Approximate values from a learned model for possibly hypothetical materials (not calculations):

At the ML-HSE06 level, PbScO₅As (#15) shows a predicted SOC-corrected minimum direct gap of 4.4 eV.

According to ML-r2SCAN, WFeNbTa (#216) has a total solar absorptance of an opaque surface of 37 %.